Output of a DFT surrogate for possibly hypothetical materials.

| formula | symmetry | system | theory | ionization potential (IP) [eV] |
|---|---|---|---|---|
| Cs$_3$In$_2$Cl$_9$ | R-3c | (10-11) surface, from the bulk band edges | ML-r2SCAN+rVV10 | 7.5 |
| CdAl$_2$F$_6$ | C2/c | (20-1) surface, from the bulk band edges | ML-r2SCAN meta-GGA | 7.0 |
| Sr$_3$Ca$_3$Ga$_2$Sb$_6$ | P1 | (010) surface, from the bulk band edges | ML-HSE06 hybrid DFT | 3.4 |
| MgMo$_3$Te$_4$ | P-1 | (010) surface, from the bulk band edges | ML-r2SCAN meta-GGA | 4.7 |
| NaScSnS$_4$ | Imma | (011) surface, from the bulk band edges | ML-HSE06 hybrid DFT | 5.5 |
| K$_2$Ba$_3$Ta$_2$W$_2$O$_{15}$ | P-3m1 | (0001) surface, from the bulk band edges | ML-HSE06 hybrid DFT | 6.1 |
| SrLaMnWO$_6$ | I-4 | (100) surface, from the bulk band edges | ML-r2SCAN+U | 3.9 |
| Ca2HfTiN4 | P2/m | (31-1) surface, from the bulk band edges | ML-HSE06 hybrid DFT | 3.6 |